Estimated by a model fitted to DFT

Calculations on the V_{N}–O_{i} center in β-silicon nitride with estimated DFT-HSE06 (remark: shallow levels aren't counted) yield a (-1/-3) defect level above the top of the valence band of 4.81 eV.
Calculations on Ga on Zr's site next to interstitial Li in monoclinic ZrO2 (space group P21/c) with ML-DFT-HSE06 (remark: shallow levels aren't counted) yield a (0/-2) defect level above the top of the valence band of 5.13 eV.
Calculations on Mo on Ga's site next to a vacancy of Ga in β-Ga2O3 (space group C2/m) with ML-DFT-HSE06 (remark: shallow levels aren't counted) yield a (+2/+1) defect level above the top of the valence band of 0.95 eV.
With ML-estimated DFT-HSE06, we obtain for the C_{Al}–Mo_{Al} center in wurtzite aluminum nitride a binding energy of the complex (isolated defects minus complex) for (C_{Al}–Mo_{Al})^{••••} formed from C_{Al}^{•} + Mo_{Al}^{•••} of -0.63 eV.